Predictions of a model fitted to DFT for real and hypothetical materials (not simulated directly).

At the ML-r2SCAN with HSE06 band edges level, an YCu2 contact on N-terminated diamond(111) (remark: this method failed a lab check) shows an n-type SBH of 1.16 eV.

At the ML-r²SCAN level, a (01-1)-oriented surface of Ca3 Mg5 O24 Si8 (space group #1) shows an ionisation energy of 6.65 eV.

According to ML-r2SCAN+rVV10 with HSE06 band edges, Fm-3m SrO(100) on P-43m Cu3VS4(100), fit 2 has a valence-band edge of SrO above that of Cu3VS4 of -0.48 eV.

At the ML-r²SCAN level, Al1 Hg2 K1 S4 (space group #121) shows an effective mass of a hole (m*_h) of 1.01 m_0.

According to ML-r²SCAN, a (112)-oriented surface of Mo1 Ta3 W4 (space group #123) has a surface energy σ of 3.29 J/m².

According to ML-r²SCAN, a (100)-oriented surface of Hf1 O8 Ti3 (space group #4) has an ionisation energy of 7.94 eV.

At the ML-r2SCAN+rVV10 with HSE06 band edges level, a V5Si3(100) contact on AlGa3N4(010) [wurtzite (11-20)] (remark: this method failed a lab check) shows an n-type SBH of 1.30 eV.

At the ML model of a learned potential level, amorphous Si0.65Al0.3La0.05O1.825 shows a mass density of 2.55 g/cc.

At the ML-r2SCAN+rVV10 level, Np1 O5 Sr4 (space group #79) shows a predicted band gap E_g of 0.05 eV.

At the ML-r2SCAN+rVV10 with HSE06 band edges level, a NiSb(10-11) contact on SiC(110) (F-43m) (remark: this method failed a lab check) shows an n-type SBH of 0.73 eV.

At the ML-r²SCAN level, the Mo3Pb/a-Al2O3 interface (remark: a learned potential made the glass; this method failed a lab check) shows an EWF of 4.25 eV.

According to ML-r²SCAN, Ni8 Ru6 Ti7 (space group #175) (remark: without LO-TO splitting) has a highest Γ-point phonon frequency of 308 cm⁻¹.

According to ML-r²SCAN, AgHgTeF (space group Pmma) has a predicted band gap E_g of 0.45 eV.

At the ML-r2SCAN+rVV10 level, a (20-1)-oriented surface of Fe1 Na2 O7 Sn2 (space group #5) shows an ionisation energy of 5.16 eV.

At the ML-r²SCAN level, Ba2NH (space group R-3m) shows an effective mass of a hole (m*_h) of 1.57 m_0.

At the ML model of an optimally tuned hybrid with spin-orbit coupling level, Mg8 S1 Se7 (space group #216) shows a predicted band gap E_g of 4.57 eV.